crystal; space group; functional; plasma energy ħω_p [eV]
AgBa6N2; No. 12; ML-r2SCAN+rVV10; 1.54
Mo2Ta3B6; No. 65; ML-r²SCAN; 5.31
PoGe6Bi5Sb12; No. 115; ML-r2SCAN+rVV10; 3.61
InCu3Mg4; No. 25; ML-r²SCAN; 6.39
Ga3Ti; No. 221; ML-r²SCAN; 6.82
HfMnCrTc3Sn2; Pmmm; ML-r²SCAN; 2.63
Au3Rh3Pt9Sn9Sc8; No. 107; ML-r²SCAN; 3.08
Th8Zr2Ta2Ir5; P4/mmm; ML-r²SCAN; 3.62
Ir6Ga8Al2La5Ca2; No. 115; ML-r²SCAN; 3.08
Ba2La21Ge7Te15; Imm2; ML-r²SCAN; 2.08
Ag4Co2Nb6Mg3; No. 127; ML-r²SCAN; 2.88
AlAuRuSc; No. 216; ML-r²SCAN; 5.49
Na3EuSc6P2S15; I-4m2; ML-r²SCAN; 0.59
Ru4Ni2Sc6Y6La3; No. 115; ML-r²SCAN; 2.04
MoZr5; No. 12; ML-r²SCAN; 3.96
Ni4CoSc4P5; No. 38; ML-r²SCAN; 2.01
La2Pd3AgSn4; P-4m2; ML-r²SCAN; 4.74
CsSc3Te4; P63/mmc; ML-r²SCAN; 2.55
Au3Al8; Cmmm; ML-r²SCAN; 5.55
MgTaN2; P4/mmm; ML-r²SCAN; 6.67
Sn3PtY4; No. 123; ML-r²SCAN; 3.82
Ba2Na5Cu35Te9; Pmmm; ML-r²SCAN; 2.98
CaIn2Ga; I4/mmm; ML-r²SCAN; 6.68
Al3VSc2; No. 166; ML-r²SCAN; 2.29
ordered LaRh2Sn1.5Ge0.5; No. 38; ML-r²SCAN; 3.49
Ti3CoAl3Ge2; P-62m; ML-r²SCAN; 2.06
ZnSc6Ba; No. 38; ML-r²SCAN; 1.47
Sr2PdZn3Ga4; P-4m2; ML-r²SCAN; 5.39
Sn18Ni2Sc28As5; No. 82; ML-r²SCAN; 1.15
La5Te5S2; No. 15; ML-r2SCAN+rVV10; 1.52
Si2SbSe3; Immm; ML-r2SCAN+rVV10; 4.19
Ca3Ba2Te3; No. 5; ML-r²SCAN; 0.99